Estimates, from a fitted model

ML-estimated volume per atom [Å³/atom]
ErVSi₆H₄NO₆ 13.98
ReTe₂F₁₂ 15.25
Si₂PBr₅ 31.4
Ta₄Pb₇I₁₈O₈ (P2₁/c, No. 14) 30.6
Rb₂Cd(TeO₃)₂ 18.30
RbGdTl₃H₁₃ 14.98
Sr6Mn25S27 20.5
Cs2PtC4Br2N4 23.9
Sr₂AsClO₄ 17.04
LiCrTe₂O₆ 13.43
NaEuO2 14.39
Ta₂TeN₄O₁₄ 14.15
Sr₂Al₂Cl₄O₇ 16.73
Gd₂Au₁₇ 18.21
KSm₂RuO₆ 14.04
Ag₀.₅Ge₀.₅ 18.53
ErZnGaO₄ 12.32
Rb4BPt2C8N9 20.6
PrReB₄ (Pbam, No. 55) 11.04
NaGe₂BH₂O₇ 11.04
Zr6PtC4I1.92O0.08N2 16.37
TmMgScO₄ 11.98
AgTe₂Cl 28.3
SmCrBi 24.7
P-4m2 Al2AgSb3 26.7
La₆Y₁₇Pd₆ 29.7
Sr₂Ge₆Pd 21.8
Rb2TiGe3H2O10 14.00
C2/c Yb2Re4O11 11.79
SbSe 27.4
CoS₃F₃O₂ (P2₁/c, No. 14) 16.66
Sr₂InRuO₆ 13.12